These calculated values have been blurred a little, so none is exact

approximate HSE predicts that the complex formed by F at the O position and an interstitial H atom in monoclinic HfO₂ has a transition level above valence band (0/-2) of 5.68 eV.